monoclinic Ag3GeF7 (Cm), (010) slab, from the bulk band edges; ML-r²SCAN; valence band maximum below the vacuum level 6.87 eV
triclinic TlC4O2F2 (P-1), (001) slab, from the bulk band edges; ML-HSE; valence band maximum below the vacuum level 6.49 eV